Rough figures, taken from calculations and perturbed at random.

Q: What is the approximate HSE06 hybrid DFT binding energy of the complex (isolated defects minus complex) for neutral defects for C on N's site next to Sc on Al's site in wurtzite AlN (P63mc)? A: about 0.34 eV.
What does approximate r2SCAN meta-GGA give for the rigid work of separation of the crystalline NiRh/amorphous HfO₂ interface, with 7 interfacial O atoms per nm² (remark: a learned potential made the glass)? about 2.60 J/m2.
[approximate r2SCAN meta-GGA] The energy barrier for migration along [0 0 1] for migration of the C interstitial in monoclinic zirconium dioxide (P2₁/c, no. 14, +4 charge state) is about 0.81 eV.
In the approximate HSE06 hybrid DFT description of diffusion of Ga-site Sn via Ga vacancies in β-gallium(III) oxide (C2/m, no. 12, -2 charge state) (remark: r2SCAN's barrier changed by -0.33 eV from the smaller supercell to the larger, so it may not be converged in the cell's size), the highest solute-jump saddle-point energy Esp is about 2.74 eV.
The approximate r2SCAN meta-GGA prediction for the ΔG_seg at grain boundaries of Au dissolved in Ag at 750 K is about -0.11 eV.
The short answer is that the approximate r²SCAN (VASP, relaxed) impurity segregation energy from the bulk for Sb_Si at the a-Ti₀.₅₀Si₀.₅₀/Si contact (plane 4, site 1, 4 Si neighbours, sample 9) is -0.4 eV.
Question: For Si substituting for Ga or In at the In₀.₅Ga₀.₅As/InP(001) interface (1.43×10¹⁴ atoms/cm²) (remark: another sort of site lies lower), what is the impurity segregation energy (interface minus bulk In₀.₅Ga₀.₅As) in approximate HSE06 hybrid DFT? Answer: 0.08 eV.
For Be substituting for Al or Ga at the Al₀.₅Ga₀.₅As/GaAs(001) interface (1.56×10¹⁴ atoms/cm²), the impurity segregation energy (interface minus bulk GaAs) at the approximate HSE06 hybrid DFT level of theory is about 0.08 eV.
Entry for Na dissolved in W at 850 K: approximate r2SCAN meta-GGA ΔG_seg at grain boundaries = -1.4 eV.
As for a pair made of Si incorporated on the Y sublattice and Zr incorporated on the Y sublattice (SiY–ZrY) in cubic yttria, the metastable (+2/+1) defect level above the top of the valence band with approximate HSE06 hybrid DFT comes out at 4.48 eV.
In this work, the CBO (ZrNBr − MoSe₂) for a bilayer with ZrNBr on top of MoSe₂ at the approximate r²SCAN+rVV10 with HSE06 band edges level is about -0.86 eV.
Modelling Ga_Si at the a-Ti₀.₅₀Si₀.₅₀/Si contact (plane 2, site 1, 4 Si neighbours, sample 1) with approximate r²SCAN (VASP, relaxed), one finds that the impurity segregation energy from the bulk is about -1.0 eV.
The approximate HSE06 hybrid DFT value of the binding energy of the complex (isolated defects minus complex) for Ga_Si⁻¹ + Ga_Si⁻¹ ⇌ (Ga_Si-Ga_Si)⁻² for a pair made of Ga incorporated on the Si sublattice and Ga incorporated on the Si sublattice (GaSi–GaSi) in 4H-silicon carbide is about -0.8 eV.
The approximate HSE06 hybrid DFT functional places the (+7/+5) defect level above the top of the valence band for C on O's site next to Hf on Al's site in α-Al2O3 (R-3c) (remark: C_O–Hf_Al(+7) may not be converged; C_O–Hf_Al(+5) may not be converged; the host may rearrange around C_O–Hf_Al(+5); the host may rearrange around C_O–Hf_Al(+7)) at about 1.7 eV.
For the VBO (GaAs − Ge) for the interface between the GaAs film and the Ge(001) substrate, the approximate r2SCAN meta-GGA value is about -0.88 eV.
Result for monolayer MoS2 on Re(10-10), approximate r²SCAN+rVV10 level, unrelaxed W_sep: about 1.6 J/m2.
Method: approximate HSE06 hybrid DFT; property: metastable (−1/−2) defect level above the top of the valence band; structure: a vacancy of Mg next to a vacancy of Mg in MgO (Fm-3m); value: 1.27 eV.
